ML estimates (not simulated directly)

Task: estimate the ML model of a learned potential result for amorphous Al47Sc40Sb8Ti5 oxide.
Answer: density 3.6 g cm⁻³

Q: What does an ML model of a learned potential give for amorphous As57Ti43 oxide?
A: The density is 3.8 g cm⁻³.

Task: estimate the ML model of a learned potential result for amorphous Y-Al-Si-Ti-O (cation ratio Y:Al:Si:Ti = 36:35:19:10).
Answer: density 3.8 g cm⁻³

Q: What does an ML model of a learned potential give for amorphous Si96Y4 oxide?
A: The density is 2.3 g cm⁻³.

Q: What does an ML model of a learned potential give for amorphous silicon-arsenic-tellurium (9 at.% Si, 27 at.% As and 64 at.% Te)?
A: The density is 5.2 g cm⁻³.

Q: What does an ML model of a learned potential give for amorphous arsenic-antimony-tellurium-selenium (7 at.% As, 15 at.% Sb, 25 at.% Te and 53 at.% Se)?
A: The density is 5.1 g cm⁻³.

Task: estimate the ML model of a learned potential result for amorphous Si₂₃Y₁₂.₇La₄O₃₈.₆N₂₁.₇.
Answer: density 4.1 g cm⁻³

Q: What does an ML model of a learned potential give for amorphous bismuth-tellurium (36 at.% Bi and 64 at.% Te)?
A: The density is 5.8 g cm⁻³.

Task: estimate the ML model of a learned potential result for amorphous Y-Mg-Si-O (cation ratio Y:Mg:Si = 72:23:5).
Answer: density 4.6 g cm⁻³

Task: estimate the ML model of a learned potential result for amorphous Si-Sr-Y-O (cation ratio Si:Sr:Y = 54:38:8).
Answer: density 3.5 g cm⁻³

Q: What does an ML model of a learned potential give for amorphous Ge11As11Se78?
A: The density is 4.1 g cm⁻³.

Task: estimate the ML model of a learned potential result for amorphous Mg-Si-Sc-O (cation ratio Mg:Si:Sc = 48:37:15).
Answer: density 2.9 g cm⁻³

Task: estimate the ML model of a learned potential result for amorphous Si₂₁.₃Y₁₆.₁Sc₂O₄₂.₄N₁₈.₂.
Answer: density 3.9 g cm⁻³

Task: estimate the ML model of a learned potential result for amorphous Al-Si-Sr-O (cation ratio Al:Si:Sr = 39:34:27).
Answer: density 3.1 g cm⁻³

Q: What does an ML model of a learned potential give for amorphous Y₁₅.₇Si₁₁.₅La₁₁.₁O₅₈.₆N₃.₁?
A: The density is 4.9 g cm⁻³.

Q: What does an ML model of a learned potential give for amorphous Ge64Se36?
A: The density is 4.7 g cm⁻³.